# Neural-network predictions for real and hypothetical materials

With ML-r2SCAN+U, we obtain for orthorhombic PbLi2Si4O10 (space group Cmc21, orthorhombic) an estimated rate of change of the minimum vertical gap with the natural logarithm of volume of -1.06 eV. With ML-r2SCAN meta-GGA, we obtain for rhombohedral GeTaP3O12 (space group R3c, rhombohedral) a maximum phonon frequency of 1309 cm⁻¹. With ML-r2SCAN meta-GGA, we obtain for monoclinic W6PtNiFe2In3 (space group C2/m, monoclinic) a ρλ product along the least favorable axis of 50.1 ×10⁻¹⁶ Ω m². Calculations on Ba4Sr3Ag6Te7S3 (space group P2/c) with ML-r2SCAN and r2SCAN+rVV10 yield an electronic polarizability of 83 Å³ per formula unit.